* RbNbO₃ (space group R3c, rhombohedral), (Rb_Nb + Nb_Rb) defect complex, charge: 0: ML-r²SCAN energy cost of swapping two nearby atoms 5.12 eV
* HfSnO₃ (space group R3̄, rhombohedral), (Sn_Hf + Hf_Sn) defect complex, charge: 0: ML-r2SCAN+rVV10 energy cost of swapping two nearby atoms 3.74 eV
* ThZr₃O₈ (space group I4̄2m, tetragonal), (Th_Zr + Zr_Th) defect complex, charge: 0: ML-r²SCAN energy cost of swapping two nearby atoms 0.17 eV
* La₈MgSi₂Pd₅Rh₃ (space group I4/mmm, tetragonal), (Rh_Si + Si_Rh) defect complex, charge: 0: ML-r²SCAN energy cost of swapping two nearby atoms 1.17 eV
* Mg₂ZrS₄ (space group P4₁22, tetragonal), (Mg_Zr + Zr_Mg) defect complex, charge: 0: ML-r2SCAN+rVV10 energy cost of swapping two nearby atoms 0.50 eV
* Zr3Al (space group I4/mmm), Al and Zr on each other's sites, charge: 0: ML-r²SCAN energy cost of swapping two nearby atoms 0.95 eV
* MoGe12 (space group P2/c), Ge and Mo on each other's sites, charge: 0: ML-r²SCAN energy cost of swapping two nearby atoms 2.43 eV
* La₃O₄Br (space group Cmcm, orthorhombic), (O_Br + Br_O) defect complex, charge: 0: ML-r2SCAN+rVV10 energy cost of swapping two nearby atoms 2.83 eV
* Cs₃TiTe₃ (space group C2/m, monoclinic), (Cs_Te + Te_Cs) defect complex, charge: 0: ML-r²SCAN energy cost of swapping two nearby atoms 2.69 eV
* V3AsC (space group Cmcm), C and As on each other's sites, charge: 0: ML-r²SCAN energy cost of swapping two nearby atoms 2.97 eV
* Rb2HgTiS4 (space group Fddd), Ti and Hg on each other's sites, charge: 0: ML-r²SCAN energy cost of swapping two nearby atoms 1.57 eV
* Ca₂Ag (space group Pnma, orthorhombic), (Ag_Ca + Ca_Ag) defect complex, charge: 0: ML-r²SCAN energy cost of swapping two nearby atoms 1.46 eV
* Rb₂PaTaO₆ (space group P1, triclinic), (Ta_Rb + Rb_Ta) defect complex, charge: 0: ML-r²SCAN energy cost of swapping two nearby atoms 4.64 eV
* CaMgMn21SiC3 (space group Cmm2), Ca and Mg on each other's sites, charge: 0: ML-r²SCAN energy cost of swapping two nearby atoms 0.59 eV
* NaB12CP (space group P312), B and C on each other's sites, charge: 0: ML-r²SCAN energy cost of swapping two nearby atoms 0.58 eV
* LaCuMgS₃ (space group P2₁/m, monoclinic), (Cu_Mg + Mg_Cu) defect complex, charge: 0: ML-r²SCAN energy cost of swapping two nearby atoms 1.02 eV
* Li₇Au₆ (space group R3̄m, rhombohedral), (Au_Li + Li_Au) defect complex, charge: 0: ML-r²SCAN energy cost of swapping two nearby atoms 0.80 eV
* Mg₂Pd₈As (space group Immm, orthorhombic), (Pd_As + As_Pd) defect complex, charge: 0: ML-r²SCAN energy cost of swapping two nearby atoms 1.44 eV
* La₆AsO₁₂ (space group R3̄, rhombohedral), (As_La + La_As) defect complex, charge: 0: ML-r²SCAN energy cost of swapping two nearby atoms 2.38 eV
* BiYO3 (space group Ibca), Bi and Y on each other's sites, charge: 0: ML-r²SCAN energy cost of swapping two nearby atoms 0.47 eV
* Mg2SnSiN4 (space group I-4), Si and Sn on each other's sites, charge: 0: ML-r²SCAN energy cost of swapping two nearby atoms 0.46 eV
* B₄O₃N₂ (space group C2/c, monoclinic), (N_B + B_N) defect complex, charge: 0: ML-r²SCAN energy cost of swapping two nearby atoms 9.07 eV
* Co2CuTe (space group P4mm), Co and Cu on each other's sites, charge: 0: ML-r²SCAN energy cost of swapping two nearby atoms 0.36 eV
* ScMn4Pd15 (space group Cm), Pd and Sc on each other's sites, charge: 0: ML-r²SCAN energy cost of swapping two nearby atoms 0.45 eV